Properties predicted by machine learning for known or invented materials (not calculations)

Sr2Ni4Sn3Sb(001) slab (P-4m2)
functional: ML-DFT (r2SCAN)
electron work function: 3.10 eV

VNbSe4P (P21/m)
functional: ML-r2SCAN+rVV10
shear modulus G: 30.5 GPa